Rough figures, taken from calculations and perturbed at random.

We report the approximate HSE06+SOC valence band step from AlP to In0.125Al0.3125Ga0.5625P for In0.125Al0.3125Ga0.5625P/AlP on AlP(001) as 0.64 eV.
Using approximate r2SCAN+rVV10 with HSE06 band edges, we find that the conduction band step from CaF2 to TaRuSb for TaRuSb(110) grown on CaF2(110) is about -1.86 eV.
The approximate HSE06 functional places the segregation energy from bulk GaP for interstitial Br at the GaP/Si(001) interface (2D concentration of 1.69×10¹⁴ atoms per cm²) at -0.51 eV.
Note on interstitial Br diffusion in hexagonal lanthanum oxide (#164, q=+1): (0 0 1) in-plane migration barrier with approximate HSE06 is 2.95 eV.
We consider vacancy-assisted diffusion of substitutional C on O sites in θ-alumina (#12, q=0) (remark: r2SCAN's barrier changed by +0.39 eV from the smaller supercell to the larger, so it may not be converged in the cell's size), for which the approximate r²SCAN upper-bound migration barrier for 2D percolation within the (1 0 0) plane is about 3.70 eV.
Next is Li on Zn's site next to N on O's site in wurtzite ZnO (P63mc) (remark: the host may rearrange around Li_Zn–N_O(+4)), where approximate r²SCAN puts the metastable (+4/+3) defect level above the top of the valence band at about -0.62 eV.
For a BiScO3/SrSn0.5Ti0.5O3 heterostructure, (001) orientation, at the in-plane lattice constant of SrSn0.5Ti0.5O3 (remark: this method failed a lab check: barrier for electrons), the approximate dielectric-dependent hybrid+SOC conduction band step from BiScO3 to SrSn0.5Ti0.5O3 is 0.51 eV.
As for the complex formed by substitutional Sb and an interstitial N atom in Si (silicon), the (+2/+1) defect level above the top of the valence band with approximate r²SCAN comes out at about 0.31 eV.
The predicted conduction band step from Mg(OH)2 to SnO for the SnO/Mg(OH)2 vdW heterojunction, using approximate r2SCAN+rVV10 with HSE06 band edges, is about -1.44 eV.
The binding energy of the complex (neutral defects, > 0 is attractive) for C on Al's site next to interstitial O in alpha-Al2O3 (R-3c), according to approximate HSE06, is 2.72 eV.
The approximate r2SCAN+rVV10 with HSE06 band edges functional places the Schottky barrier height for holes for a Ni3P(110)/SiGe(110) stack (remark: this method failed a lab check: a barrier's change between two metals on one substrate) at about 0.63 eV.
